Estimates from a network trained on simulations for real and hypothetical materials.

CdCl$_{2}$H$_{6}$N$_{2}$ in #12 was studied in ML-r2SCAN+U+rVV10, where its electron effective mass equals 0.42 electron masses. AgCrO$_{7}$P$_{2}$ in #14 was studied in ML-r2SCAN+U, where its electron effective mass equals 6.8 electron masses. Within ML-r2SCAN+U, LiO$_{22}$PSrV$_{14}$ in #81 is found to have an electron effective mass of 15.8 electron masses. Within ML-DFT (r2SCAN), BiF$_{5}$Mg in #71 is found to have an electron effective mass of 0.85 electron masses. Within ML-DFT (r2SCAN), GeIrP in #4 is found to have an electron effective mass of 0.76 electron masses. Within ML-r2SCAN+U, AlCrMoO6 in P312 is found to have an electron effective mass of 1.88 electron masses. Within ML-r2SCAN+rVV10, BeK$_{2}$Se$_{4}$Zr in #70 is found to have an electron effective mass of 1.26 electron masses. Within ML-r2SCAN+rVV10, S$_{3}$SbTl$_{3}$ in #11 is found to have an electron effective mass of 0.30 electron masses. ordered W$_{0.5}$Mo$_{0.5}$O$_{3}$ in #160 was studied in ML-r2SCAN+U, where its electron effective mass equals 1.14 electron masses. Bi$_{4}$MoO$_{14}$V$_{2}$ in #5 was studied in ML-DFT (r2SCAN), where its electron effective mass equals 3.2 electron masses. PuB2O6 in C2 was studied in ML-DFT (r2SCAN), where its electron effective mass equals 18.2 electron masses. Cl$_{4}$ILiSn$_{2}$ in #12 was studied in ML-r2SCAN+rVV10, where its electron effective mass equals 0.54 electron masses. ordered K$_{0.875}$Rb$_{0.125}$Ag$_{2}$AsSe$_{4}$ in #2 was studied in ML-DFT (r2SCAN), where its electron effective mass equals 0.42 electron masses. C$_{12}$H$_{14}$P$_{8}$S$_{2}$ in #6 was studied in ML-r2SCAN+rVV10, where its electron effective mass equals 2.31 electron masses. Ca4MnRuO8 in Cc was studied in ML-DFT (r2SCAN), where its electron effective mass equals 3.9 electron masses. Within ML-DFT (r2SCAN), B$_{3}$Ba$_{5}$FO$_{9}$ in #1 is found to have an electron effective mass of 0.64 electron masses. GaS$_{2}$Tl in #166 was studied in ML-r2SCAN, without spin-orbit coupling, over all directions, where its electron effective mass equals 0.31 electron masses. Within ML-r2SCAN+U+rVV10, CsI$_{6}$MnV in #5 is found to have an electron effective mass of 4.9 electron masses. Within ML-DFT (r2SCAN), AgOTe$_{3}$YZr in #15 is found to have an electron effective mass of 0.76 electron masses. Within ML-HSE06 with spin-orbit coupling where it matters, over all directions, Cu$_{3}$P$_{2}$Se$_{8}$Zn$_{3}$ in #1 is found to have an electron effective mass of 0.55 electron masses. Within ML-r2SCAN+rVV10, K2PuO2Cl4 in C2 is found to have an electron effective mass of 17.9 electron masses. Within ML-DFT (r2SCAN), O$_{4}$ScY in #8 is found to have an electron effective mass of 2.02 electron masses. Within ML-DFT (r2SCAN), HfO$_{18}$Pt$_{6}$Sr$_{4}$ in #12 is found to have an electron effective mass of 2.66 electron masses. CaO$_{4}$V$_{2}$ in #14 was studied in ML-r2SCAN+U, where its electron effective mass equals 13.0 electron masses.